These calculated values have been blurred a little, so none is exact

monoclinic hafnium(IV) oxide, C(O)-Cu(i) associate by approximate HSE06 hybrid DFT (remark: C_O–Cu_i(+7) may not be converged; C_O–Cu_i(+5) may not be converged; a level of C_O–Cu_i may be missing) => (+7/+5) charge transition level above the VBM 1.86 eV
zincblende zinc monoselenide (space group F-43m), diffusion of the N(Se)-V(Se) complex, charge state +1 by approximate HSE06 hybrid DFT => Em (3D) 2.72 eV
2H-WS2 (space group P63/mmc), Mo on W's site next to a vacancy of S by approximate HSE06 hybrid DFT => Eb ((Mo(W)-V(S)) (q = -1) formed from Mo(W) (q = 0) + V(S) (q = -1), energy released on pairing) -0.12 eV
cubic scandium sesquioxide, Al(Sc)-N(O) associate by approximate HSE06 hybrid DFT (remark: Al_Sc–N_O(+5) can rearrange into a lower defect; the host may rearrange around Al_Sc–N_O(+5)) => (+5/+4) charge transition level below the CBM 4.52 eV